Formula & Space group & Case & Functional & Remark & Result \\
\hline
Hf6Zr3Sc3Co11Rh & P-3m1 & - & ML-DFT (r2SCAN) & - & bulk modulus 142 GPa \\
CrZnOS & Aea2 & (102) surface, from the bulk band edges & ML-hybrid DFT (HSE06) & - & ionization energy 5.39 eV \\
GaSb₀.₇₅As₀.₂₅/Hg₀.₂₅Zn₀.₇₅S₀.₈₇₅Te₀.₁₂₅ (substrate: Zn₀.₃₇₅Cd₀.₆₂₅Se(001)) & - & - & ML-HSE06 with spin–orbit coupling & this method failed a lab check & Ev(GaAs₀.₂₅Sb₀.₇₅) - Ev(Hg₀.₂₅Zn₀.₇₅S₀.₈₇₅Te₀.₁₂₅) 1.15 eV \\
β-Ga₁.₇₅In₀.₂₅O₃/β-In₀.₅Al₀.₅GaO₃ (substrate: β-AlGaO₃(2̄01)) & - & - & an ML model of a dielectric-dependent hybrid with spin–orbit coupling & this method failed a lab check & Ec(β-Al₀.₅In₀.₅GaO₃) - Ec(β-In₀.₂₅Ga₁.₇₅O₃) 0.10 eV \\